Machine-learning estimates, not calculations

| crystal | theory | remark | work of separation [J/m²] |
|---|---|---|---|
| cubic Fe$_{4}$N(100)/hexagonal Mg(0001) | ML-predicted r2SCAN+rVV10 | - | 2.51 |
| film of Cu$_{3}$Au(111) on NbN(001) | ML-predicted r2SCAN+rVV10 | this method has passed no lab check, and failed one on pairs that react | 1.9 |